Properties predicted by machine learning for possibly hypothetical materials (not simulated directly).

When ZnB9S (R-3m) is calculated with ML-r2SCAN shifted to the HSE06 gap, the ordinary refractive index at 589 nm is 2.9. We ran ML-r2SCAN shifted to the HSE06 gap + SOC on tetragonal Ba2Bi2OSr2 (I4/mmm) and found that its ordinary refractive index at 589 nm is 3.3.